Estimates, from a fitted model

Columns: ML-estimated compression modulus [GPa]; ML-estimated Debye temperature [K]; ML-estimated heat conductivity [W m⁻¹ K⁻¹]; ML-estimated modulus of elasticity [GPa]
CaMg(GeO3)2 | 107 519 5.4 154
Dy3Mn3Al2Si | 80 328 2.5 127
monoclinic KV(SiN3)2 (C2/c) | 68 501 5.8 111
PrAlSi0.83Ge0.17 | 85 439 2.9 139
Rb(FeSb3)4 | 83 276 1.9 115
lanthanum yttrium oxide La3YO6 | 123 374 3.8 133
hexagonal zinc cobalt oxide Zn0.89Co0.11O (P63mc) | 143 420 11 118
Cr2Ag3SbP4 | 92 275 3.3 113
CuSeO4 | 54 341 3.1 76
trigonal SrBe2Bi2 intermetallic (P-3m1) | 48.8 231 5.6 70
monoclinic potassium scandium fluoride K3ScF6 (P21/c) | 34.9 340 2.0 44.4
cubic iron aluminum selenide FeAl2Se4 (Fd-3m) | 51 260 2.3 63
silver antimonide Ag0.89Sb0.11 | 88 193 51 68
CaTe0.3Se0.7 | 48.7 295 4.8 77
TbRuTa | 147 236 19 123
zinc iron sulfide Zn0.9Fe0.1S | 75 334 4.8 84
barium tantalum oxide Ba3Ta2O7 | 142 366 23 169
niobium vanadium carbide Nb0.7V0.3C0.964 | 295 807 33 479
barium chromium cadmium sulfide BaCr2Cd2S6 | 63 262 0.8 77
OsRh4 (Fm-3m) | 287 453 110 413
GePdSe3 | 26.1 177 4.5 34.2
holmium rhenium silicide Ho3Re4Si7 | 174 341 6.9 218
Cr2W3O12 | 90 397 4.4 127